ML-r2SCAN+rVV10 predicts that triclinic Zn(TaF6)2 in P-1, no. 2 (for T = 300 K) has an isotopically pure lattice thermal conductivity of 1.23 W/(m K).

ML-r2SCAN+rVV10 gives Al3Zn4GaAs4S4 in P-1 (at 300 K) an isotopically pure lattice thermal conductivity of 11.6 W/(m K).

ML-r2SCAN meta-GGA predicts that triclinic Ba2Sr2Bi6TeO12 in P1, no. 1 (for T = 300 K) has an isotopically pure lattice thermal conductivity of 0.99 W/(m K).

ML-r2SCAN meta-GGA gives LiVSi3S6O27 in P-1 a mean lattice thermal conductivity with one isotope of each element at 300 K by the Boltzmann equation in r2SCAN of 1.78 W/(m K).

ML-r2SCAN meta-GGA gives SrLa3Nb4AsPt3O24 in C2/m (temperature: 300) a mean lattice thermal conductivity with one isotope of each element at 300 K by the Boltzmann equation in r2SCAN of 2.69 W/(m K).

ML-r2SCAN meta-GGA predicts that tetragonal Rb4HgGa12Sb6As4 in I-42m, no. 121 has a mean lattice thermal conductivity with one isotope of each element at 300 K by the Boltzmann equation in r2SCAN of 1.91 W/(m K).

ML-r2SCAN meta-GGA gives K4Ca2Rh2Se3O4 in P1 (at 300 K) an isotopically pure lattice thermal conductivity of 1.60 W/(m K).

ML-r2SCAN meta-GGA gives trigonal PbSi2O6 in P-31m, no. 162 a mean lattice thermal conductivity with one isotope of each element at 300 K by the Boltzmann equation in r2SCAN of 24.4 W/(m K).

ML-r2SCAN+rVV10 gives He3ThTl4Po4 in C2/m (temperature: 300) a mean lattice thermal conductivity with one isotope of each element at 300 K by the Boltzmann equation in r2SCAN of 0.45 W/(m K).

ML-r2SCAN meta-GGA gives triclinic Ba12Sc8Se3O21 in P-1, no. 2 (for T = 300 K) an isotopically pure lattice thermal conductivity of 1.64 W/(m K).

ML-r2SCAN meta-GGA predicts that cubic BiSc3S6 in P213, no. 198 (temperature: 300) has a mean lattice thermal conductivity with one isotope of each element at 300 K by the Boltzmann equation in r2SCAN of 1.55 W/(m K).

ML-r2SCAN+rVV10 gives tetragonal Hf2ZnSiTe4 in I-4, no. 82 (temperature: 300) a mean lattice thermal conductivity with one isotope of each element at 300 K by the Boltzmann equation in r2SCAN of 4.3 W/(m K).

ML-r2SCAN+rVV10 gives monoclinic Mg5P2Te2 in P21/m, no. 11 (for T = 300 K) an isotopically pure lattice thermal conductivity of 1.31 W/(m K).

ML-r2SCAN meta-GGA gives V8Se5S2 in P21/m (at 300 K) an isotopically pure lattice thermal conductivity of 5.6 W/(m K).

ML-r2SCAN+rVV10 predicts that rhombohedral Sr4Se3Te in R-3m, no. 166 has a mean lattice thermal conductivity with one isotope of each element at 300 K by the Boltzmann equation in r2SCAN of 7.3 W/(m K).

ML-r2SCAN+U predicts that orthorhombic NbIn2PO8 in Cmmm, no. 65 (for T = 300 K) has an isotopically pure lattice thermal conductivity of 9.2 W/(m K).